Machine-learning estimates

[ML-r²SCAN] Os5Sn2O12 (C2/m, #12), neutral O vacancy (VO), O-rich growth conditions: defect formation energy = 3.3 eV
[ML-r²SCAN+rVV10] Na4Ni6S19 (Cm), neutral S vacancy, S-rich: defect formation energy = 0.3 eV
[ML-r²SCAN] La3CuSnO7 (P63, #173), neutral Cu vacancy (VCu), Cu-rich growth conditions: defect formation energy = 1.0 eV
[ML-r²SCAN] SmNiIn (Pnma, #62), neutral In vacancy (VIn), In-rich growth conditions: defect formation energy = 2.2 eV
[ML-r²SCAN] MgSnN2 (I-42d), neutral N vacancy, N-rich: defect formation energy = 1.8 eV
[ML-r²SCAN] Ca3Ga2Ge3O12 (Ia-3d), neutral O vacancy, O-rich: defect formation energy = 4.3 eV
[ML-r²SCAN] Sc4Zn9Ni7Ge3 (P3m1), neutral Ge vacancy, Ge-rich: defect formation energy = 2.1 eV
[ML-r²SCAN] Nb4CuC2S (P31m, #157), neutral Cu vacancy (VCu), Cu-rich growth conditions: defect formation energy = 0.6 eV